Estimated by a model fitted to DFT

{"formula": "HfO2", "sg": "Pca21", "case": "complex of a nitrogen atom occupying an oxygen site and scandium substituting for hafnium", "xc": "ML-predicted HSE06", "pair binding energy (N_O(+2) + Sc_Hf(-1) → N_O–Sc_Hf(+1)) [eV]": 0.7}
{"formula": "α-Al2O3", "case": "single H interstitial and K at an interstitial site on neighbouring sites", "xc": "ML-predicted HSE06", "energy released by the reaction H_i(+1) + K_i(+1) → H_i–K_i(+2) [eV]": -0.1}
{"formula": "3C-SiC", "case": "Zn_Si-V_Si complex", "xc": "ML-HSE06", "defect-pair binding energy for Zn_Si(-1) + v_Si(0) → Zn_Si–v_Si(-1) [eV]": 0.49}